Task: estimate the ML-r²SCAN+rVV10 result for a film of Al (111) on Ag$_{2}$SiO$_{3}$ (001) (remark: this method failed a lab check).
Answer: interface separation energy 2.36 J m⁻²

Task: estimate the ML-r²SCAN+rVV10 result for a film of Ba$_{3}$SnO (100) on SeO$_{2}$ (100) (remark: this method failed a lab check).
Answer: interface separation energy 2.69 J m⁻²

Q: What does ML-r²SCAN+rVV10 give for a film of CuInO$_{2}$ (11-20) on SbI$_{3}$ (0001) (remark: this method failed a lab check)?
A: The interface separation energy is 0.43 J m⁻².

Q: What does ML-r²SCAN+rVV10 give for a film of WSe$_{2}$ (0001) on TaN (10-11) [P-6m2] (remark: this method failed a lab check)?
A: The interface separation energy is 1.59 J m⁻².

Q: What does ML-r²SCAN+rVV10 give for a film of SrS (100) on BaS (100), fit 2 (remark: this method failed a lab check)?
A: The interface separation energy is 0.53 J m⁻².

Task: estimate the ML-r²SCAN+rVV10 result for a film of Ba$_{2}$ZnN$_{2}$ (101) on LiTaO$_{3}$ (11-20) (remark: this method failed a lab check).
Answer: interface separation energy 0.92 J m⁻²

Q: What does ML-r²SCAN+rVV10 give for a film of SrTiO$_{3}$ (100) on AlP (110) (remark: this method failed a lab check)?
A: The interface separation energy is 1.21 J m⁻².

Q: What does ML-r²SCAN+rVV10 give for P63/m Ba4Ta2O9(0001) on Fd-3m Si(100) (remark: this method failed a lab check)?
A: The interface separation energy is 0.79 J m⁻².

Task: estimate the ML-r²SCAN+rVV10 result for a film of SrMoO$_{4}$ (001) on ferroelectric orthorhombic HfO$_{2}$ (100) (remark: this method failed a lab check).
Answer: interface separation energy 1.92 J m⁻²

Q: What does ML-r²SCAN+rVV10 give for a film of Ti (10-11) on CaO$_{2}$ (001) (remark: this method failed a lab check)?
A: The interface separation energy is 6.96 J m⁻².

Q: What does ML-r²SCAN+rVV10 give for a film of hexagonal NbN (10-10) on Y$_{2}$O$_{3}$ (110) (remark: this method failed a lab check)?
A: The interface separation energy is 1.26 J m⁻².

Q: What does ML-r²SCAN+rVV10 give for Imm2 Cu2SnTe3(010) on P63/mmc Ru(0001) (remark: this method failed a lab check)?
A: The interface separation energy is 2.16 J m⁻².

Task: estimate the ML-r²SCAN+rVV10 result for a film of ThN (111) on Bi$_{2}$O$_{2}$Se (101) (remark: this method failed a lab check).
Answer: interface separation energy 2.94 J m⁻²

Task: estimate the ML-r²SCAN+rVV10 result for a film of PdTe$_{2}$ (0001) on MgBr$_{2}$ (0001) (remark: this method failed a lab check).
Answer: interface separation energy 0.22 J m⁻²

Q: What does ML-r²SCAN+rVV10 give for a film of Mg$_{4}$Ta$_{2}$O$_{9}$ (0001) on TaO$_{2}$ (100) (remark: this method failed a lab check)?
A: The interface separation energy is 0.61 J m⁻².

Q: What does ML-r²SCAN+rVV10 give for Immm Rb2PtS2(011) on Fm-3m K2O(111) (remark: this method failed a lab check)?
A: The interface separation energy is 0.42 J m⁻².

Task: estimate the ML-r²SCAN+rVV10 result for P-4m2 AlInAs2(112) [zincblende (110)] on P4/nmm LaCuOSe(102) (remark: this method failed a lab check).
Answer: interface separation energy 0.82 J m⁻²

Q: What does ML-r²SCAN+rVV10 give for a film of Ba$_{2}$ZnN$_{2}$ (001) on cubic SrZrO$_{3}$ (100) (remark: this method failed a lab check)?
A: The interface separation energy is 2.68 J m⁻².

Q: What does ML-r²SCAN+rVV10 give for a film of Ca$_{2}$GeO$_{4}$ (010) on t-ZrO$_{2}$ (100) (remark: this method failed a lab check)?
A: The interface separation energy is 1.80 J m⁻².

Q: What does ML-r²SCAN+rVV10 give for a film of ferroelectric orthorhombic HfO$_{2}$ (210) on tetragonal YSi$_{2}$ (001) (remark: this method failed a lab check)?
A: The interface separation energy is 1.33 J m⁻².

Task: estimate the ML-r²SCAN+rVV10 result for I4/mmm ZrAl3(101) on Fm-3m BaTe(100) (remark: this method failed a lab check).
Answer: interface separation energy 0.87 J m⁻²

Task: estimate the ML-r²SCAN+rVV10 result for a film of Ho$_{2}$O$_{2}$Se (01-11) on NbIr$_{3}$ (100) (remark: this method failed a lab check).
Answer: interface separation energy 2.17 J m⁻²

Task: estimate the ML-r²SCAN+rVV10 result for R-3m Sb(0001) on Pnma MoGe2(100), fit 3 (remark: this method failed a lab check).
Answer: interface separation energy 1.18 J m⁻²

Task: estimate the ML-r²SCAN+rVV10 result for Pm-3m ScAl3(111) on F-43m ZrCoBi(100) (remark: this method failed a lab check).
Answer: interface separation energy 2.53 J m⁻²

Task: estimate the ML-r²SCAN+rVV10 result for a film of SrBi$_{2}$O$_{4}$ (100) on Ru$_{5}$Si$_{3}$ (010) (remark: this method failed a lab check).
Answer: interface separation energy 1.11 J m⁻²

Q: What does ML-r²SCAN+rVV10 give for Pmc21 InGaN2(110) [wurtzite (10-10)] on Pm-3m Sr3SnO(110) (remark: this method failed a lab check)?
A: The interface separation energy is 1.53 J m⁻².

Task: estimate the ML-r²SCAN+rVV10 result for a film of YGe (010) on LiNbO$_{2}$ (0001) (remark: this method failed a lab check).
Answer: interface separation energy 1.07 J m⁻²

Q: What does ML-r²SCAN+rVV10 give for a film of HgCdTe$_{2}$ (100) [zincblende (110)] on LaSe (100) (remark: this method failed a lab check)?
A: The interface separation energy is 1.04 J m⁻².

Task: estimate the ML-r²SCAN+rVV10 result for Pm-3m RuAl(110) on P63/mmc Sr(0001) (remark: this method failed a lab check).
Answer: interface separation energy 2.23 J m⁻²

Q: What does ML-r²SCAN+rVV10 give for a film of YAg (100) on BP (100), fit 2 (remark: this method failed a lab check)?
A: The interface separation energy is 3.48 J m⁻².

Task: estimate the ML-r²SCAN+rVV10 result for a film of cubic SrZrO$_{3}$ (110) on CuSbS$_{2}$ (001) (remark: this method failed a lab check).
Answer: interface separation energy 0.83 J m⁻²

Q: What does ML-r²SCAN+rVV10 give for a film of BaTiSi$_{3}$O$_{9}$ (11-20) on Ag (110) (remark: this method failed a lab check)?
A: The interface separation energy is 0.88 J m⁻².